Provenance: each value below was estimated by a machine-learned model emulating the named method, and none was calculated or measured. Some random noise has been added.

The ML-predicted HSE06 data give the trap binding energy (last interstitial only, all species neutral, positive if trapped) for a cluster of three Zn substituted next to a vacancy in germanium after capturing an interstitial N atom as about 3.7 eV.
Turning to a single Zn interstitial next to an interstitial Zn atom in SiGe, ordered as zinc blende (the real alloy is random), the ML-predicted HSE06 neutral-state binding energy amounts to about 1.0 eV.
When the defect in silicon made by adding the Cu interstitial to a cluster of one Ge substituted next to a vacancy is treated with ML-predicted HSE06, the incremental binding energy (separate cluster and interstitial minus the combined complex, all neutral) is 4.26 eV.
For the Ag interstitial added to a complex of one vacancy and three Bi on adjoining lattice sites in Si (Fd-3m) (remark: all defects neutral), we find the ML-predicted HSE06 stepwise interstitial binding energy to be 1.8 eV.
The ML-predicted HSE06 prediction for the cumulative binding energy of a monovacancy with one Be and three In substituted in its first shell in silicon (remark: all defects neutral) is 6.42 eV.
The cluster binding energy (isolated neutral vacancy and dopants minus the neutral cluster) that ML-predicted HSE06 assigns to a vacancy with one Al and three B on neighbouring lattice sites in germanium is 0.48 eV.
